Estimated by a model fitted to DFT

Calculations on a Li interstitial neighboring a Ni interstitial (Li_i–Ni_i) in zinc-blende Si0.5Ge0.5 (an ordered alloy) with ML-predicted HSE06 yield a binding energy (positive if they attract) (between neutral defects) of 0.14 eV.